formula; symmetry; theory; mh* (DOS) [m_e]
triclinic K2Pu3O8(SeO3)2; #2; ML-DFT-r2SCAN; 6.1